# Neural-network predictions (not simulated directly)

We ran ML-r²SCAN on Sr₂Ca₄Nb₂O₁₅ (#121) and found that its optical dielectric constant is 3.42.
When Rh₃Be₂Ga (#65) is calculated with ML-r²SCAN, the predicted energy gap is 0.00 eV.
When Co(0001) on LaAlO3(11−20) (rhombohedral perovskite structure) is calculated with ML-r2SCAN+rVV10 (remark: this method failed a lab check), the separation work is 1.40 J/m2.
When the (100) surface plane of LaCu (#221) is calculated with ML-r2SCAN+rVV10, the E_surf is 1.29 J/m2.
When Sr₃MgZn₇ (#63) is calculated with ML-HSE, the predicted energy gap is 0.00 eV.
When the (0001) surface of Ti3Ir2Au2N2 (P-3m1) is calculated with ML-r²SCAN, the work function is 4.88 eV.
We ran ML-r²SCAN on the La_Sc + Sc_La antisite pair in LaScSi (#139) (charge: 0) and found that its formation energy of a close antisite pair is 1.64 eV.
When Cd₂AuGaSe₂O₂ (#8) is calculated with ML-G0W0 with spin-orbit coupling, the predicted energy gap is 0.72 eV.
When the (012) surface of Rb6Y2Se (Immm) is calculated with ML-r2SCAN+rVV10, the work function is 2.13 eV.
We ran ML-HSE on the (111) surface of CaLa2SO6 (Pbca) (from the bulk band edges) and found that its ionization potential is 5.24 eV.
When MnZr(BO₃)₂ (#148) is calculated with ML-r2SCAN+U, the compression modulus is 149 GPa.
We ran ML-r2SCAN+rVV10 on Rb₄BeNb₂Te₈ (#126) and found that its predicted energy gap is 1.07 eV.
When glassy bismuth gallium zirconium oxide (Ga/(Bi+Ga+Zr) = 0.27, Zr/(Bi+Ga+Zr) = 0.24) is calculated with ML-r2SCAN+rVV10 (remark: a learned potential made the glass), the mass per unit volume is 7.06 g cm⁻³.
We ran ML-r2SCAN+rVV10 on glassy magnesium tin zinc oxide (Sn/(Mg+Sn+Zn) = 0.38, Zn/(Mg+Sn+Zn) = 0.19) (remark: a learned potential made the glass) and found that its energy of formation is -2.15 eV atom⁻¹.
When the Sn_{Se} defect in olivine-type Mg₂SnSe₄ is calculated with ML-DD-RSH-CAM (remark: further charges may be stable), the charge-state transition level (−1/0) referenced to the VBM is 2.35 eV.
When Li(110) on Si-ended RuSi(111) (caesium chloride structure) is calculated with ML-r2SCAN+rVV10 (remark: this method failed a lab check), the separation work is 2.31 J/m2.
When R-3m KDyS2(0001) on P4mm BaTiO3(100) is calculated with ML-r2SCAN+rVV10 with HSE06 band edges (remark: 4f levels left out), the valence band offset (film relative to the substrate) is 2.75 eV.
We ran ML-r2SCAN+rVV10 on amorphous Si55Mg22Zr16B7 oxynitride with 20% N (remark: a learned potential made the glass) and found that its Young's modulus is 106 GPa.
We ran ML-r2SCAN+rVV10 on the neutral V_{Ir} defect in Ir₃Te₄ (#176) (Ir-rich) and found that its E_form is 0.00 eV.
When MgTa₂ZnNi₄Ir₄O₁₆ (#160) is calculated with ML-r2SCAN+U, the formation energy from the elements is -1.62 eV atom⁻¹.
We ran ML-r²SCAN on the (111) surface plane of Y₂CuSn₃ (#69) and found that its work function is 4.05 eV.
We ran ML-r2SCAN with hybrid band edges on the amorphous Re₀.₉Mg₀.₁O₁.₃₈N₀.₃₅/GaN interface (remark: a learned potential made the glass; this method failed a lab check) and found that its electron barrier height is 0.73 eV.
When the InSb (110)/SiC (100) (F4̄3m) interface, fit 2 is calculated with ML-r2SCAN+rVV10 with HSE06 band edges, the valence band offset (film relative to the substrate) is 1.51 eV.
We ran ML-r²SCAN on La₉ScCu₁₃Sb₁₂As₂ (#25) and found that its compression modulus is 80 GPa.
We ran ML-GGA-PBEsol on CoNi2Ga2Ge (Amm2) and found that its compression modulus is 166 GPa.
When amorphous Si72Ca22Y6 oxide is calculated with ML-r2SCAN+rVV10 (remark: a learned potential made the glass), the mass per unit volume is 2.68 g cm⁻³.
We ran ML-r²SCAN on CrPd₅Ag₄ (#166) and found that its plasma frequency ωp is 4.18 eV.
We ran ML-r²SCAN on HfNiFe10 (P21/c) and found that its plasma frequency ωp is 3.78 eV.
We ran ML-r2SCAN+U and HSE06 on Zn₄SnO₅ (#156) and found that its total (electronic + ionic) dielectric constant is 11.2.
We ran ML-r2SCAN+rVV10 on the (111) surface plane of CuHgZnBr₅ (#21) and found that its ionization potential is 5.92 eV.
We ran ML-r²SCAN on the (101̄) surface plane of Sr₅Cr₂N₆ (#15) and found that its ionization potential is 1.84 eV.
We ran ML-r²SCAN on glassy germanium titanium strontium oxide (Ti/(Ge+Ti+Sr) = 0.42, Sr/(Ge+Ti+Sr) = 0.1) (remark: a learned potential made the glass) and found that its ΔEf is -2.58 eV atom⁻¹.